Surrogate-model predictions

Within ML-estimated HSE06 hybrid DFT, Mo_i diffusion in tetragonal ZrO2 [P4_2/nmc] (6+ charge state) is found to have a migration barrier of 2.9 eV.

Migration of the W_In–V_In pair in In1 P1 (neutral charge state) was studied in ML-predicted r2SCAN meta-GGA, where its migration barrier equals 2.16 eV.

Ta_i diffusion in zinc-blende ZnS [F-43m] (5+ charge state) was studied in estimated HSE06 hybrid DFT, where its migration barrier equals 1.97 eV.

Within ML-r2SCAN meta-GGA, Nb_i diffusion in Ge (1+ charge state) is found to have a migration barrier of 1.34 eV.